| compound | method | remark | Ec − EF at the interface [eV] |
|---|---|---|---|
| AuZn(110)/LiTa₃O₈(110) | ML-r2SCAN+rVV10 with HSE06 band edges | this method failed a lab check | 0.50 |
| C2/c Cu6Sn5(100) on P-1 In4Sn3O12(01-1) | ML-r2SCAN+rVV10 with HSE06 band edges | this method failed a lab check | -0.36 |
| WN(0001)/BAsO₄(100) | ML-r2SCAN+rVV10 with HSE06 band edges | this method failed a lab check | 2.28 |
| Nb(110)/InAs(110) | ML-r2SCAN+rVV10 with HSE06 band edges | this method failed a lab check | -0.47 |
| Pt(111)/CuAlTe₂(110) | ML-r2SCAN+rVV10 with HSE06 band edges | this method failed a lab check | 1.28 |
| P63/mmc Ta4AlC3(0001) on I-42d AgAlTe2(101) | ML-r2SCAN+rVV10 with HSE06 band edges | this method failed a lab check | 1.03 |
| Nb(100)/PtO₂(110) | ML-r2SCAN+rVV10 with HSE06 band edges | this method failed a lab check | 0.91 |
| Zr(101̄1)/Pr₂O₂Se(0001) | ML-r2SCAN+rVV10 with HSE06 band edges | this method failed a lab check; 4f levels left out | 0.53 |
| LaZn(110)/tetragonal GeO₂(100) | ML-r2SCAN+rVV10 with HSE06 band edges | this method failed a lab check | -0.20 |
| CoAl(111)/TiPtGe(110) | ML-r2SCAN+rVV10 with HSE06 band edges | this method failed a lab check | 0.95 |
| P-6m2 MoC(11-20) on P42/mnm SnO2(100) | ML-r2SCAN+rVV10 with HSE06 band edges | this method failed a lab check | -0.32 |
| LuMg(110)/K₂S₃(010) | ML-r2SCAN+rVV10 with HSE06 band edges | this method failed a lab check | 0.50 |